Within ML-r2SCAN+rVV10, a tetragonal LiAlSi$_{2}$As$_{4}$(101) slab in P-42c is found to have an E$_{surf}$ of 0.85 J/m^2. monoclinic NiGeSb in P2$_{1}$/c was studied in ML-r2SCAN+rVV10, where its G equals 65 GPa. Within ML-r2SCAN+rVV10 with HSE06 band edges, Ta(110) on LiF(001) (rock salt structure) is found to have an electron injection barrier of 5.02 eV. cubic BaRh$_{2}$O$_{4}$ in Fd-3m was studied in ML-r2SCAN meta-GGA, where its G equals 26.7 GPa. non-crystalline lanthanum aluminum hafnium oxynitride (Al/(La+Al+Hf) = 0.35, Hf/(La+Al+Hf) = 0.22, N/(N+O) = 0.4) was studied in ML-r2SCAN+rVV10 (remark: a learned potential made the glass), where its mass density (ρ) equals 6.17 g/cm^3. Within ML-r2SCAN+U, the Cr–Cs exchange defect in orthorhombic CsCr$_{3}$O$_{8}$ in Pnma (charge: 0) is found to have a ΔE for site exchange of a nearby atom pair of 5.21 eV. orthorhombic ZnZrN$_{2}$ in Pna2$_{1}$ was studied in ML-r2SCANh, where its high-frequency relative permittivity equals 6.11. The Sb$_{Ge}$ defect in monoclinic GeAs$_{2}$Se$_{5}$ in C2 was studied in ML-r2SCAN+rVV10 with HSE06 band edges (remark: further charges may be stable), where its (0/1+) charge transition level above the VBM equals 0.79 eV. Within ML-r2SCAN meta-GGA, the (10-12) surface of Na3Nd(PO4)2 in P-3m1 (remark: 4f levels left out) is found to have an IP of 5.69 eV. Within ML-r2SCAN meta-GGA, triclinic Ba$_{4}$TaNbO$_{9}$ in P1 is found to have an electronic contribution to the dielectric constant from r2SCAN of 4.12. Within ML-r2SCAN meta-GGA, non-crystalline Al$_{0.62}$Ti$_{0.29}$Hf$_{0.09}$O$_{1.69}$ (remark: a learned potential made the glass) is found to have a DC dielectric constant of 14.3. cubic Be$_{3}$Li$_{4}$Si$_{3}$O$_{12}$S in P-43n was studied in ML-r2SCAN+U, where its hole eff. mass equals 15.7 m_e.